Every entry in this file is a machine-learned estimate of what the listed functional would return, not a calculated or measured result. Some random noise has been added.

For In(101) deposited over H at 5.3 atoms per nm² on MoB2(10-14) (rhombohedral MoB2 structure) (remark: this method has passed no lab check, and failed one on pairs that react), the separation energy per unit area (after relaxation, impurity kept on the side that minimizes the energy) at the surrogate r2SCAN+rVV10 level of theory is 1.3 J/m2.
The segregation energy (best interface site versus semiconductor bulk, negative values favour pile-up) for TaIr3 (relaxed from COD 1538001) on Si(001) with one B atom in place of a host Si atom at the interface (remark: an idealized interface), according to surrogate r2SCAN, is -0.7 eV.
For an interstitial H atom attached to a complex of one vacancy and four Bi on adjoining lattice sites in Si (remark: all defects neutral), the binding energy of the added interstitial at the surrogate HSE06 level of theory is 0.5 eV.
For the interface between Cu(001) and CoSi(110) (FeSi structure) containing an amount of H equivalent to 0.44 ML (remark: this method has passed no lab check, and failed one on pairs that react), surrogate r2SCAN+rVV10 gives the relaxed work of separation (impurity left on the energetically preferred surface) as 2.4 J/m2.
The surrogate r2SCAN number for the interface segregation energy of the Sc_i defect at the interface of Ir2Si on SiGe(110) (remark: an idealized interface) is -2.0 eV.
The surrogate HSE06 prediction for the defect binding energy (pair and separate parts all uncharged, positive means bound) of a pair of adjacent defects in silicon comprising a vacancy and the Co-on-Si substitution is 2.0 eV.
Surrogate r2SCAN+rVV10 predicts the relaxed work of separation for W(110) bonded to rhombohedral trifluoride-type AlF3(01-12) with 1.2e15 N atoms per square centimetre in between (remark: this method failed a lab check: a work of adhesion's change between two substrates) to be about 0.8 J/m2.
The surrogate r2SCAN+rVV10 prediction for the relaxed adhesion energy (work per area to split the interface, minimized over which surface keeps the impurity) of MnP-type NiGe(011) coated with Bi(0001), with F at 1.75 monolayer coverage at the boundary (remark: this method has passed no lab check, and failed one on pairs that react) is about 0.6 J/m2.
For B-ended TiB2(0001) (aluminium diboride structure) covered first with F at an areal density of 3.6 nm^-2 and then with Pt(111) (remark: this method has passed no lab check, and failed one on pairs that react), the relaxed separation work expected from surrogate r2SCAN+rVV10 is 1.80 J/m2.
For Hf at a site normally held by La next to an extra Ti atom between lattice sites in LaAlO3 (R-3c), the surrogate HSE06 neutral binding energy (referenced to the two isolated neutral defects, positive if pairing is favoured) is about 2.64 eV.
In the surrogate r2SCAN+rVV10 description of Pt(111) on baddeleyite-type HfO2(001) with F at an areal density of 2.8 nm^-2 trapped beneath the film (remark: this method failed a lab check: a work of adhesion's change between two substrates), the impurity-modified work of separation is about 1.6 J/m2.
The predicted neutral-pair binding energy (positive when the pair is more stable than its separate neutral parts) for substitutional Ti directly beside an extra W atom between lattice sites in Si, using surrogate HSE06, is 1.7 eV.
This section concerns an interface holding 3.0 C atoms per square nanometre between Mo(110) and Hf-ended SrHfO3(101) (orthorhombic perovskite structure) (remark: not checked against measurements), whose work of adhesion (energy per area to part the interface into relaxed surfaces, leaving the impurity where the energy is lower) in surrogate r2SCAN is 1.13 J/m².
Surrogate HSE06 predicts the complex binding energy (sum of the two neutral formation energies minus that of the neutral pair) for an interstitial S atom and the Mo_Si substitutional defect on neighbouring sites in HfSiO4 (I41/amd) to be about 2.5 eV.
In surrogate HSE06, the defect-pair binding energy (all species neutral, positive for attraction) associated with Pt substituting for Ge next to Sr on the Si sublattice in SiGe (F-43m) is 1.62 eV.
Surrogate r2SCAN puts the segregation energy (energy change on moving the dopant from inside the semiconductor to its most stable interface site) for Zn substituting for Si in the interfacial region of Nb/Si(001) (remark: an idealized interface) at -2.3 eV.
Using surrogate HSE06, we find that the neutral-pair binding energy for interstitial Ru adjacent to an extra Ru atom between lattice sites in germanium is 1.3 eV.
[surrogate r2SCAN] The interface segregation energy (lowest-energy interface site minus semiconductor bulk site) for Nb at an interstitial site where ScGe (CrB type) meets Ge(111) (remark: an idealized interface) is -2.56 eV.
